Surrogate-model predictions

ML-estimated r2SCAN+rVV10 run on BN(0001) (layered boron nitride type) with a Cu(111) overlayer (remark: this method failed its lab check) finished: work of separation W_sep = 0.42 J m-2
ML-estimated r2SCAN+rVV10 run on tetragonal AgGaSe₂(110) covered by tetragonal Nb₃B₂(111) (remark: this method failed a lab check: work of separation) finished: work of separation W_sep = 2.8 J m-2
ML-estimated r2SCAN+rVV10 run on hexagonal Cr₂AlC(10-10) covered by cubic Mo₃Ge(110) finished: work of separation W_sep = 3.45 J m-2
ML-estimated r2SCAN+rVV10 run on Nowotny–Juza LiZnN(110) covered by monoclinic HfZrO₄(001) [ferroelectric hafnia (100)] finished: work of separation W_sep = 1.26 J m-2
ML-estimated r2SCAN+rVV10 run on Fm-3m Ir2P(100) on P63/mmc Ho(10-10) finished: work of separation W_sep = 5.06 J m-2
ML-estimated r2SCAN+rVV10 run on tetragonal MnGa(001) covered by rhombohedral Sb(0001) finished: work of separation W_sep = 1.72 J m-2
ML-estimated r2SCAN+rVV10 run on hexagonal SrIn₂P₂(0001) covered by orthorhombic ZrPtGe(101) (remark: this method failed a lab check: work of separation) finished: work of separation W_sep = 2.07 J m-2
ML-estimated r2SCAN+rVV10 run on orthorhombic Ba₂ZnAs₂(110) covered by cubic LaPd₃(110) (remark: this method failed a lab check: work of separation) finished: work of separation W_sep = 1.57 J m-2